The following values are all machine-learning estimates of the named functional's results, rather than calculations or measurements. Some random noise has been added.

For a single CIn2V defect in Ge (Fd-3m) (remark: all defects neutral), the total cluster binding energy expected from ML-predicted HSE06 is 2.32 eV.
The pairing energy (isolated neutral defects minus neutral pair, positive if bound) that ML-predicted HSE06 assigns to a defect pair in Si with one vanadium atom in place of a host Si atom next to Ba occupying one Si site is 2.98 eV.
According to ML-predicted HSE06, the binding energy (separated minus paired, all defects neutral) for the 1NN complex of a single Pt interstitial with a single Pt interstitial in silicon equals 1.1 eV.
For the full dissociation energy (cost of separating the cluster into a vacancy and individual dopants, all neutral) for a vacancy decorated with two In and one Ga on adjacent substitutional sites in Ge, the ML-predicted HSE06 value is about 3.06 eV.
Using ML-predicted HSE06, we find that the neutral-state binding energy for silicon with Sn substituting for Si sitting right next to Fe substituting for Si is 0.36 eV.
Question: For a pair of adjacent defects in Ge (Fd-3m) comprising a single S atom replacing Ge and Sr on a host lattice site, what is the binding energy (separated minus paired, all defects neutral) in ML-predicted HSE06? Answer: 2.7 eV.
Going by ML-predicted HSE06, the defect-pair binding energy (all species neutral, positive for attraction) for a defect pair in SiGe with Se at a site normally held by Ge next to the Au interstitial should be 1.2 eV.
Q: What is the ML-predicted HSE06 capture energy (drop in energy on adding one neutral interstitial to the neutral cluster) for the Mn_i defect bound to a cluster of three Be substituted next to a vacancy in Ge? A: 2.4 eV.
If ML-predicted HSE06 is used for the As_Si substitutional defect with interstitial Zn as its nearest neighbour in SiGe, the resulting binding energy (drop in energy from two distant neutral defects to one neutral pair) is about 0.22 eV.
With ML-predicted HSE06, the pair binding energy (energy of the isolated neutral defects minus that of the neutral pair) for the nearest-neighbour pair of the Sr-on-Ge substitution and H substituting for Ge in SiGe, ordered as zinc blende (the real alloy is random) is about 2.9 eV.
The value we adopt for the ML-predicted HSE06 trapping energy (energy released when the neutral cluster binds one more neutral interstitial) of one Zr atom in an interstitial position attached to a vacancy with four B on neighbouring lattice sites in Ge is 5.10 eV.
The entry for the complex formed when the Cl_i defect joins a vacant site bordered by one Sb in substitutional positions in germanium records the ML-predicted HSE06 capture energy (drop in energy on adding one neutral interstitial to the neutral cluster) as 2.8 eV.
Turning to a single S atom replacing Si and the Si monovacancy side by side in SiGe (F-43m), the ML-predicted HSE06 pair binding strength (energy by which the neutral pair lies below its separate neutral constituents) amounts to 1.80 eV.
With the ML-predicted HSE06 functional, the pairwise binding energy for SiGe with a single Cu interstitial sitting right next to one vanadium atom in an interstitial position (remark: all defects neutral) works out to 0.7 eV.
System: a substitutional Y atom as a nearest neighbour of the Cu interstitial in Si (Fd-3m); functional: ML-predicted HSE06; pair binding energy (energy of the isolated neutral defects minus that of the neutral pair): 2.3 eV.
